1. InPd$_9$Zr$_2$ (P4/mmm, No. 123): ML-r2SCAN plasma energy in r2SCAN 3.1 eV
2. Nb$_5$AsB$_2$ (I4/mcm, No. 140): ML-r2SCAN plasma energy in r2SCAN 3.0 eV
3. AlGaNb$_2$ (I4/mcm, No. 140): ML-r2SCAN plasma frequency 2.8 eV
4. RhPt$_9$Pd$_2$ (P4/mmm, No. 123): ML-r2SCAN plasma frequency 6.1 eV
5. Ti6Cu7Ir (P4/mmm): ML-r2SCAN plasma frequency 3.0 eV
6. NiN$_3$Al$_2$ (Cmmm, No. 65): ML-r2SCAN plasma frequency 2.0 eV
7. Li$_4$Ca$_2$B$_5$H$_4$Rh$_4$ (R3m, No. 160): ML-r2SCAN plasma frequency 3.6 eV
8. Sc6Ag9Sn2Au7 (P4/mbm): ML-r2SCAN plasma frequency 3.3 eV
9. Pt$_{10}$IrCo$_2$Nb$_6$Sr$_5$ (Amm2, No. 38): ML-r2SCAN plasma frequency 2.2 eV
10. RuMn$_3$La$_4$Si$_4$ (P$\bar{4}$m2, No. 115): ML-r2SCAN plasma frequency 1.5 eV
11. LaMnCoGe2 (I-4m2): ML-r2SCAN plasma frequency 1.7 eV
12. WIn2 (P6422): ML-r2SCAN plasma frequency 3.0 eV
13. Cu$_4$MgNd (F$\bar{4}$3m, No. 216): ML-r2SCAN plasma frequency 4.3 eV
14. Al$_5$RuSc (P4/mmm, No. 123): ML-r2SCAN plasma frequency 4.7 eV
15. Pt$_7$Pd$_7$Ni$_{26}$Al$_7$Ce (C2/m, No. 12): ML-r2SCAN plasma frequency 2.9 eV
16. Ru$_2$Sb$_3$Te (Pm, No. 6): ML-r2SCAN plasma frequency 2.2 eV
17. Ag$_3$KCl$_6$ (Cmmm, No. 65): ML-r2SCAN+rVV10 plasma frequency 2.0 eV
18. Ni$_{12}$Cu$_2$GaTi (P4/mmm, No. 123): ML-r2SCAN plasma frequency 3.6 eV
19. ZnBa$_2$ (C2/m, No. 12): ML-r2SCAN+rVV10 plasma frequency 2.1 eV
20. GaZn$_2$Ni$_3$ (P4/mmm, No. 123): ML-r2SCAN plasma frequency 6.1 eV
21. Au2GaTe3 (Cc): ML-r2SCAN+rVV10 plasma frequency 2.7 eV
22. Pt$_2$IrNi$_2$ (R$\bar{3}$m, No. 166): ML-r2SCAN plasma frequency 6.1 eV
23. Hf$_2$Sb$_3$Te (Cm, No. 8): ML-r2SCAN+rVV10 plasma frequency 3.1 eV
24. Sc$_5$Zr$_7$Si$_{10}$ (Pmc2$_1$, No. 26): ML-r2SCAN plasma frequency 2.1 eV